Predictions of a model fitted to DFT:

Fm-3m Au(110) on Pnma Mg2SiO4(100) / ML-r²SCAN+rVV10 with HSE06 band edges (remark: this method failed a lab check) / n-type Schottky barrier 3.98 eV
ScPd₃(110)/GeSe(100) interface / ML-r²SCAN+rVV10 with HSE06 band edges (remark: this method failed a lab check) / n-type Schottky barrier 0.58 eV
Ni₂B(110)/BiTaO₄(010) interface / ML-r²SCAN+rVV10 with HSE06 band edges (remark: this method failed a lab check) / n-type Schottky barrier 1.74 eV
Rh(111)/YScO₃(100) interface / ML-r²SCAN+rVV10 with HSE06 band edges (remark: this method failed a lab check) / n-type Schottky barrier 3.04 eV
LaRh₂(111)/LaBr₃(10-11) interface / ML-r²SCAN+rVV10 with HSE06 band edges (remark: this method failed a lab check) / n-type Schottky barrier 1.01 eV
TaB₂(10-11)/BaS(100) interface / ML-r²SCAN+rVV10 with HSE06 band edges (remark: this method failed a lab check) / n-type Schottky barrier 0.63 eV
K(110)/Ca₂Ta₂O₇(110) interface / ML-r²SCAN+rVV10 with HSE06 band edges (remark: this method failed a lab check) / n-type Schottky barrier 0.42 eV
Au(110)/GaP(110) interface, lattice match 2 / ML-r²SCAN+rVV10 with HSE06 band edges (remark: this method failed a lab check) / n-type Schottky barrier 1.36 eV
Fm-3m Ca(111) on Immm RbO(001) / ML-r²SCAN+rVV10 with HSE06 band edges (remark: this method failed a lab check) / n-type Schottky barrier 2.74 eV
Sc₅Si₃(0001)/Na₃As(0001) interface / ML-r²SCAN+rVV10 with HSE06 band edges (remark: this method failed a lab check) / n-type Schottky barrier -0.42 eV
SrPd₂(111)/CuScO₂(10-10) interface / ML-r²SCAN+rVV10 with HSE06 band edges (remark: this method failed a lab check) / n-type Schottky barrier 1.36 eV
ScPt(110)/GaF₃(11-20) interface, lattice match 2 / ML-r²SCAN+rVV10 with HSE06 band edges (remark: this method failed a lab check) / n-type Schottky barrier 1.07 eV